Estimates for ideal, clean interfaces

ML-estimated r2SCAN+rVV10 predicts that P21/c MoO2(10-1) deposited on I41/amd Sn(100) has a work of separation of 0.7 J/m².

ML-estimated r2SCAN+rVV10 predicts that Pm-3m Sr3BiN(110) on P21 Te2O5(001) has a work of separation of 2 J/m².